Provenance: each value below was estimated by a machine-learned model emulating the named method, and none was calculated or measured. Some random noise has been added.

According to ML-predicted HSE06, the pair binding strength (energy by which the neutral pair lies below its separate neutral constituents) for La occupying one Zr site with the Fe_Hf substitutional defect as its nearest neighbour in HfZrO4 (Pc) equals about 1.0 eV.
Within ML-predicted HSE06, the neutral complex binding energy for a vacancy left by a missing La atom and the Al_i defect in adjacent positions in the hexagonal La2O3 lattice comes to 7.9 eV.
In this work, the defect binding energy (pair and separate parts all uncharged, positive means bound) for the Sc_i defect and one Ta atom in place of a host Si atom in adjacent positions in the ZrSiO4 (I41/amd) lattice at the ML-predicted HSE06 level is about -0.1 eV.
Applied to one In atom in place of a host Al atom immediately neighbouring the Te_N substitutional defect in AlN (P63mc), ML-predicted HSE06 gives the binding energy (cost of moving the two defects far apart, all species neutral) as about 0.69 eV.
ML-predicted HSE06 | the Mg_B substitutional defect and Ru occupying one B site side by side in cubic BN (remark: all defects neutral) | binding energy | 0.7 eV
With the ML-predicted HSE06 functional, the neutral binding energy (referenced to the two isolated neutral defects, positive if pairing is favoured) for a complex of a single Hf atom replacing Si and Mn at an interstitial site at nearest-neighbour separation in ZrSiO4 works out to 0.60 eV.
Our ML-predicted HSE06 estimate of the pair binding energy (energy of the isolated neutral defects minus that of the neutral pair) for an extra Au atom on the monolayer adjacent to an added S atom on top of the layer in monolayer MoTe2 is about 2.06 eV.
For the pair binding energy (neutral charge states, negative if unbound) for Al on the Ga sublattice in the first coordination shell of a vacancy left by a missing Ga atom in GaSb, the ML-predicted HSE06 value is 0.3 eV.
ML-predicted HSE06 predicts the neutral binding energy (referenced to the two isolated neutral defects, positive if pairing is favoured) for the nearest-neighbour pair of Sc at an interstitial site and an extra N atom between lattice sites in bulk 2H-WSe2 to be 2.0 eV.
As for the first-neighbour pair formed by Be substituting for Mo and Ba substituting for Mo in monolayer MoS2 (remark: all defects neutral), the defect-defect binding energy with ML-predicted HSE06 comes out at about 2.2 eV.
Modelling substitutional Ag on the Ga site directly beside an interstitial N atom in In0.5Ga0.5As, with In and Ga in alternate (001) planes (the real alloy is mostly random) with ML-predicted HSE06, one finds that the neutral binding energy (referenced to the two isolated neutral defects, positive if pairing is favoured) is 0.64 eV.
Property: defect-pair binding energy; system: the nearest-neighbour configuration of a single Ag atom replacing Be and a vacancy on the O sublattice in BeO (remark: all defects neutral); ML-predicted HSE06 value: about 6.86 eV.
Based on ML-predicted HSE06, the defect-pair binding energy (all species neutral, positive for attraction) for Li substituting for Zn and a vacancy on the Zn sublattice on neighbouring sites in zinc-blende ZnSe is estimated at -0.1 eV.
